Estimates from a network trained on simulations for possibly hypothetical materials (not first-principles results)

[ML-r2SCAN meta-GGA] Ba6Al7Zn7Pd4 (P21/m): V/N = 24.4 Å^3/atom
[ML-r2SCAN meta-GGA] HfAsCo4 (P3m1, No. 156): V/N = 13.0 Å^3/atom
[ML-r2SCAN+rVV10] SnCrTc2 (Fm-3m): V/N = 15.3 Å^3/atom
[ML-r2SCAN meta-GGA] TiRhPdZn (P-421m, No. 113): V/N = 14.3 Å^3/atom
[ML-r2SCAN meta-GGA] Sr3AgIn (Cmcm, No. 63): V/N = 36.5 Å^3/atom
[ML-r2SCAN meta-GGA] N2Hf2O5 (P4/mbm, No. 127): V/N = 12.4 Å^3/atom
[ML-HSEsol] CsPb2I5 (Cmcm, No. 63): V/N = 45.6 Å^3/atom
[ML-r2SCAN meta-GGA] Mg2MnVN4 (Pmn21): V/N = 11.9 Å^3/atom
[ML-r2SCAN meta-GGA] YMg9Pd3 (R3m, No. 160): V/N = 20.1 Å^3/atom
[ML-r2SCAN meta-GGA] Mn6Ga2Ru (P4/mmm): V/N = 14.3 Å^3/atom
[ML-r2SCAN meta-GGA] CaVO3Cl (P21): V/N = 15.1 Å^3/atom
[ML-HSE06 hybrid DFT] NiTeS4 (P-3m1): V/N = 21.1 Å^3/atom
[ML-r2SCAN+rVV10] InTa2O6F (Imma, No. 74): V/N = 13.0 Å^3/atom
[ML-r2SCAN meta-GGA] CuV13Mo14O77 (P1, No. 1): V/N = 14.0 Å^3/atom
[ML-HSE06 hybrid DFT] sodium metavanadate (R-3, No. 148): V/N = 11.1 Å^3/atom
[ML-r2SCAN meta-GGA] Sr3Au2As4 (C2/m): V/N = 25.6 Å^3/atom